Values estimated by a neural network for materials that may not exist

[ML-r2SCAN meta-GGA] monoclinic CaCuTl₄ in #12: ω_p = 5.16 eV
[ML-r2SCAN meta-GGA] monoclinic In₂Cu₅Zn₅ in #12: ω_p = 6.97 eV
[ML-r2SCAN meta-GGA] orthorhombic La₂PdCu₃ in #69: Drude plasma frequency calculated with r2SCAN = 4.33 eV
[ML-r2SCAN meta-GGA] trigonal Sc₃Rh₄Ga in #164: ω_p = 2.72 eV
[ML-r2SCAN meta-GGA] cubic MgNbPtCu in #216: ω_p = 1.79 eV
[ML-r2SCAN meta-GGA] tetragonal Zr₃Ni₁₂Al in #81: ω_p = 2.24 eV
[ML-r2SCAN meta-GGA] Al9Co4Cu9Rh2 in P4/mmm: ω_p = 4.12 eV
[ML-r2SCAN meta-GGA] tetragonal Ca₆Al₁₀ZnCuIr in #129: ω_p = 3.43 eV
[ML-r2SCAN meta-GGA] trigonal Ga₂Al₅ in #164: ω_p = 9.91 eV
[ML-r2SCAN meta-GGA] rhombohedral La₃Pt₈Au in #160: ω_p = 3.30 eV
[ML-r2SCAN meta-GGA] tetragonal MnIr₁₂Cu₃ in #123: ω_p = 4.27 eV
[ML-r2SCAN meta-GGA] tetragonal Ti₂MnNiPd₂In₂ in #115: ω_p = 3.34 eV
[ML-r²SCAN+rVV10] trigonal NbVCZn₂ in #156: ω_p = 3.35 eV
[ML-r2SCAN meta-GGA] tetragonal MgRh₅Al₄ in #123: ω_p = 4.44 eV
[ML-r2SCAN meta-GGA] orthorhombic LaIr₂Ga₃ in #63: ω_p = 3.80 eV
[ML-r2SCAN meta-GGA] ZrBe2AlGaBi in P-3m1: ω_p = 4.89 eV
[ML-r2SCAN meta-GGA] Sc3MgAg4 in R3m: ω_p = 3.92 eV
[ML-r2SCAN meta-GGA] rhombohedral Ho₂Co₁₇C₃ in #166: ω_p = 2.24 eV
[ML-r2SCAN meta-GGA] tetragonal La₃MgIn₁₂ in #123: ω_p = 4.93 eV
[ML-r2SCAN meta-GGA] Ba2ZrAuS6 in I212121: ω_p = 1.64 eV
[ML-r2SCAN meta-GGA] orthorhombic LaCe₄Pu₂Ti₄Se₄N₁₀ in #44: ω_p = 0.48 eV
[ML-r2SCAN meta-GGA] orthorhombic Pt₂S₃Ti₃ in #71: ω_p = 3.21 eV
[ML-r2SCAN meta-GGA] hexagonal Ba₂SrSi₆ in #191: ω_p = 4.88 eV
[ML-r2SCAN meta-GGA] tetragonal WNi₉Ga₂ in #123: ω_p = 2.08 eV
[ML-r2SCAN meta-GGA] monoclinic Mg₃Zr₃Cu₄Sn₃Pt in #8: ω_p = 1.88 eV
[ML-r2SCAN meta-GGA] MgPtAl in Pnma: ω_p = 5.61 eV
[ML-r2SCAN meta-GGA] Mn4Cu5BiMoRh in C2/m: ω_p = 2.65 eV
[ML-r2SCAN meta-GGA] tetragonal Ca₆ZrAg₂SnPd₁₂ in #119: ω_p = 3.35 eV
[ML-r²SCAN+rVV10] monoclinic Ta₇P₄ in #12: ω_p = 2.75 eV
[ML-r2SCAN meta-GGA] Ba2Sr3Y3 in R32: ω_p = 1.34 eV
[ML-r2SCAN meta-GGA] tetragonal Hf₄NiGa in #97: ω_p = 2.86 eV
[ML-r2SCAN meta-GGA] orthorhombic Ti₂Zn₁₂Ga₄₅W in #63: ω_p = 3.65 eV